Estimates, from a fitted model

Parameter used for As12Cd4Sm — ML-estimated lattice thermal conductivity: 1.42 W/(m K)